# Output of a DFT surrogate for materials that may not exist

## Ga1 N2 Si1 Ta4 (No. 187)
ML-r²SCAN results
energy of formation: -0.7 eV/atom